Q: What does ML-DFT (r2SCAN) give for the (103) surface plane of Ba₂TeCl₂ (I4/mmm, tetragonal)?
A: The ionization energy is 4.27 eV.

Q: What does ML-DFT (r2SCAN) give for the crystalline Ti₃ZrN₄–a-SiO₂ interface (remark: a learned potential made the glass)?
A: The unrelaxed work of separation is 0.94 J/m².

Task: estimate the ML-DFT (r2SCAN) result for the crystalline WAlC₂–a-Al₂O₃ interface, with 2 O/nm² at the interface (remark: a learned potential made the glass; this method failed a lab check).
Answer: effective work function 3.87 eV

Q: What does ML-r2SCAN+rVV10 with HSE06 band edges give for a Fe(110) coating on BaO(110) (rock salt type)?
A: The electron barrier is 0.14 eV.